Predictions of a model fitted to DFT for real and hypothetical materials (not simulated directly):

La5Pd2Au [I4/mcm] was studied in ML-r2SCAN, where its formation energy from the elements equals -0.65 eV per atom.
Within ML-r2SCAN, a (010) slab of RuIrGa₃La₂ [No. 63] is found to have a workfunction of 2.69 eV.
crystalline HfNbC2 on amorphous ZrO2 was studied in ML-r2SCAN (remark: a learned potential made the glass), where its work of separation W_sep without relaxation equals 2.04 J/m².
Ag₇Te₃S [No. 160] was studied in ML-r2SCAN+rVV10, where its bulk modulus B equals 50.1 GPa.
Within ML-r2SCAN, crystalline TcCu on amorphous HfO2 (remark: a learned potential made the glass; this method failed a lab check) is found to have an effective work function (EWF) of 4.28 eV.
A (202̄1) slab of FeBaTeO₆ [No. 149] (from the bulk band edges) was studied in ML-HSE06, where its ionization potential (IP) equals 6.88 eV.
Within ML-r2SCAN+rVV10, a (201̄) slab of ScSb₂S₄Cl [No. 12] (from the bulk band edges) is found to have an ionization potential (IP) of 6.08 eV.
Within ML-r2SCAN+rVV10, C₆H₇AtO₃ [No. 4] is found to have a shear modulus μ of 6.4 GPa.